Values estimated by a neural network for known or invented materials (not first-principles results)

ML-hybrid DFT (HSE06) predicts that GaN6P3 (space group P1) has a predicted band gap of 4.91 eV.

ML-r2SCAN with HSE06 band edges gives Mg on the Al site (MgAl) in Rh2O3(II)-type aluminum(III) oxide (remark: further charges may be stable) an acceptor level (0/-) above Ev of 1.63 eV.